# ML estimates for real and hypothetical materials

Compound; Space group; Case; Theory; Remark; Result
CaZn8SiNi3Ir2; Fm-3m; (110) surface; ML-r²SCAN; -; surface energy 1.37 J/m^2
SrCo4InO7 (strontium cobalt indium oxide); P1, triclinic; -; ML-HSE; -; electronic part of the relative permittivity (ε_el) 4.52
MgGe2O3; Cmcm, orthorhombic; -; ML-r2SCAN+rVV10; -; isotropic average of the lattice thermal conductivity tensor at 300 K without isotopic disorder (phonon Boltzmann equation, r2SCAN meta-GGA) 12.1 W/m·K
HgZnS2 (mercury zinc sulfide); P-4m2, tetragonal; hydrogen at an interstitial site; ML-DD-RSH-CAM; further charges may be stable; (0/+) level relative to the valence band maximum 1.94 eV